Machine-learning estimates (not simulated directly)

ScRh on AlGaSb2(001); ML-r2SCAN; specific interfacial energy 0.4 J m-2
tetragonal MgH₂(110) on top of pyrochlore Lu₂Sn₂O₇(110); ML-r²SCAN+rVV10 (remark: this method failed a lab check); work of interfacial separation 1.1 J m-2